Estimates, from a fitted model

# ML-estimated band gap [eV]; ML-estimated shear modulus [GPa]; ML-estimated volume per atom V₀ [Å³]
KI0.95Cl0.05 (space group Fm-3m): 6.05 6.0 43.5
Mo0.69W0.31S0.4Se1.6 (space group P-6m2): 1.71 35.3 19.84
KAg2BiSe3: 1.02 13.2 26.7
Ga4GeS7: 3.22 22.3 22.0
Zn0.86Be0.14O: 3.67 51 11.26
Sm0.7Dy0.3AsSe: 0.76 43.3 22.8
BaAgPSe3.9S0.1: 2.39 14.1 27.5
Na3Ga2Sb3Se9: 1.79 11.4 27.2
Cu0.57Ag0.43I (space group F-43m): 2.90 10.0 30.4
CdSiPd3S6: 1.82 21.4 20.0
Mg0.3Zn1.7CuGaS4 (space group I-42m): 2.75 33.4 19.41
NdOBr0.25Cl0.75: 4.84 40.0 18.62
Mn0.05Mg0.95GeO3: 4.57 97 10.08
ordered Zn0.25Cd0.75Te: 1.63 16.0 31.9
SnGe4Se3S6: 2.31 13.4 25.8
Rb2TiBr2F4: 2.47 10.2 22.8
Hf0.04Zr0.96TaN3: 1.63 142 11.20
ZnSe0.9S0.1: 2.65 29.2 22.4
Cd0.85Hg0.15Se: 1.12 15.9 28.2
CuSbSe1.8PbS1.2: 0.99 17.6 24.4
Al4Ag2Te7: 2.27 17.9 30.0
Ag3BP2: 1.14 23.0 16.52
Eu6SrSi3Bi6H2O26 (space group P6mm): 2.88 44.0 13.79
Cu1.9Ag0.1ZnSnSe4: 1.00 24.5 23.1